Values estimated by a neural network (not first-principles results)

ML-DFT-r2SCAN run on crystalline MoNb on an a-Al2O3 substrate (remark: a learned potential made the glass; this method failed a lab check) finished: gate electrode EWF = 4.1 eV
ML-DFT-r2SCAN run on Ni3In on an a-SiO2 substrate (remark: a learned potential made the glass; this method failed a lab check) finished: gate electrode EWF = 4.2 eV
ML-DFT-r2SCAN run on W on amorphous ZrO2 with 4.5 O/nm² between them (remark: a learned potential made the glass; this method failed a lab check) finished: gate electrode EWF = 4.2 eV
ML-DFT-r2SCAN run on crystalline Au3TiN4 on an a-Al2O3 substrate (remark: a learned potential made the glass; this method failed a lab check) finished: gate electrode EWF = 4.5 eV
ML-DFT-r2SCAN run on Be3W on an a-Al2O3 substrate (remark: a learned potential made the glass; this method failed a lab check) finished: gate electrode EWF = 3.8 eV
ML-DFT-r2SCAN run on Pb on amorphous SiO2 (remark: a learned potential made the glass; this method failed a lab check) finished: gate electrode EWF = 3.9 eV
ML-DFT-r2SCAN run on Zn3Hf on an a-HfSiO4 substrate (remark: a learned potential made the glass; this method failed a lab check) finished: gate electrode EWF = 4.0 eV
ML-DFT-r2SCAN run on crystalline W3Ti on an a-HfSiO4 substrate, with 2 O/nm² at the interface (remark: a learned potential made the glass; this method failed a lab check) finished: gate electrode EWF = 4.3 eV
ML-DFT-r2SCAN run on PtSi3 on an a-ZrO2 substrate (remark: a learned potential made the glass; this method failed a lab check) finished: gate electrode EWF = 3.9 eV
ML-DFT-r2SCAN run on Al3La on an a-SiO2 substrate (remark: a learned potential made the glass; this method failed a lab check) finished: gate electrode EWF = 3.3 eV
ML-DFT-r2SCAN run on Sr3Al on amorphous HfSiO4 (remark: a learned potential made the glass; this method failed a lab check) finished: gate electrode EWF = 3.6 eV
ML-DFT-r2SCAN run on Tc3Mo on amorphous Al2O3 (remark: a learned potential made the glass; this method failed a lab check) finished: gate electrode EWF = 4.1 eV
ML-DFT-r2SCAN run on CaMn on an a-ZrO2 substrate (remark: a learned potential made the glass; this method failed a lab check) finished: gate electrode EWF = 3.5 eV
ML-DFT-r2SCAN run on ZnCa on an a-Al2O3 substrate (remark: a learned potential made the glass; this method failed a lab check) finished: gate electrode EWF = 3.3 eV
ML-DFT-r2SCAN run on Co3Fe on an a-ZrO2 substrate, with 7 O/nm² at the interface (remark: a learned potential made the glass; this method failed a lab check) finished: gate electrode EWF = 5.0 eV
ML-DFT-r2SCAN run on Ta3Mg on an a-Al2O3 substrate (remark: a learned potential made the glass; this method failed a lab check) finished: gate electrode EWF = 3.5 eV